Estimates, from a fitted model

# ML-estimated lattice constant [angstroms]; ML-estimated total thermal conductivity [W/m·K]; ML-estimated shear modulus [GPa]; ML-estimated melting point [K]; ML-estimated atomic volume [Å³]
Pb$_{12}$Nb$_9$O$_{20}$F$_{29}$ (I4/m, No. 87) is 7.5, 1.07, 25, 1041, 15.02
EuSiPt$_4$ (P6/mmm, No. 191) is 5.56, 17.8, 65, 1917, 17.82
PdNbGa (F-43m, No. 216) is 6.25, 9.2, 67, 1542, 16.54
Pt$_4$Zn$_8$Dy$_{16}$Sr$_{17}$O$_{57}$ (I4/m, No. 87) is 10.8, 1.43, 62, 1971, 13.66
FeLuCaBaO$_5$ (P4mm, No. 99) is 3.94, 2.81, 60, 1931, 13.90
NaAlCr4O8 (F-43m) is 8.3, 5.5, 80, 2234, 10.22
YbGeCr (P-62m, No. 189) is 4.80, 3.95, 42, 1526, 19.28
LiAl4Ga (I4/mcm) is 6.24, 54, 33, 865, 17.70
Mo$_7$Ba$_2$O$_{16}$ (R-3, No. 148) is 7.5, 2.91, 59, 1680, 12.53
V$_{0.06}$Ta$_{0.94}$C (Fm-3m, No. 225) is 4.77, 34.7, 220, 3769, 10.96
YB2Ir2C (I4/mmm) is 3.73, 24.9, 72, 2181, 12.44
VCo (Pm-3m, No. 221) is 3.09, 39.9, 69, 1767, 12.26
Ni$_5$In (P6/mmm, No. 191) is 4.54, 34.3, 65, 1478, 12.42
La2Si0.1In7.9Ir (P4/mmm) is 4.67, 29.6, 34, 1386, 24.7
TmLiO$_2$ (R-3m, No. 166) is 3.80, 5.3, 59, 2208, 12.33
La3CdSi (Pm-3m) is 5.38, 3.62, 25, 1314, 30.9